Surrogate-model predictions

fcc Cu(100)/orthorhombic SrZrO3(001)
functional: surrogate r2SCAN+rVV10
remark: this method failed a lab check: work of separation
work per unit area to separate the interface into two free surfaces: 1.18 J/m2

I4/m Nb5Te4(100) on Pnma GdAlO3(001)
functional: surrogate r2SCAN+rVV10
remark: this method failed a lab check: work of separation
work per unit area to separate the interface into two free surfaces: 0.62 J/m2